Machine-learning estimates, not calculations

Task: estimate the ML-predicted HSE06 result for N substituting for C next to Pt in place of one C atom in 4H-SiC.
Answer: binding energy (positive if they attract) (N_C(+1) + Pt_C(-2) → N_C–Pt_C(-1)) 1.18 eV

Q: What does ML-HSE06 give for Ca on the Hf sublattice and the Ca-on-Hf substitution side by side in monoclinic HfO2?
A: The energy released by the reaction Ca_Hf(0) + Ca_Hf(0) + h⁺ → Ca_Hf–Ca_Hf(+1) is 0.81 eV.